Estimated by a model fitted to DFT

Formula & Method & Remark & Work of separation [J m-2] \\
\hline
MnAs(10$\bar{1}$0) deposited on Zr$_3$Te(100) & ML-predicted r²SCAN+rVV10 & - & 2.56 \\
Fm-3m Co(100) on I4/mmm Ba2HfS4(001) & ML-predicted r²SCAN+rVV10 & this method failed a lab check: work of separation & 1.35 \\